Estimates, from a fitted model

For each compound: ML-estimated stiffness coefficient C12 [gigapascals]; ML-estimated formation enthalpy [eV/atom]; ML-estimated average atomic volume [Å³]; ML-estimated melting point [K]
BaAs₂Ir₂ = 83, -0.70, 21, 1801
Ba₂ScMnPO₃ = 68, -2.67, 18.0, 1829
Sc₀.₅Ta₁.₅N₁.₉₆Te₀.₀₄ = 155, -1.47, 10.8, 2786
MnGa₂ = 40.2, -0.19, 15.9, 1073
Ge(SO₄)₂ = 32.2, -1.49, 12.4, 755
ReV₂ [P6₃/mmc, #194] = 180, -0.27, 14.0, 2466
RhAu = 184, 0.12, 15.3, 1589
Ca₀.₁₂Mn₂.₄₃Al₁.₉₈Si₃Fe₀.₄₇S₀.₇₂O₁₁.₂₈ = 101, -2.83, 11.1, 1634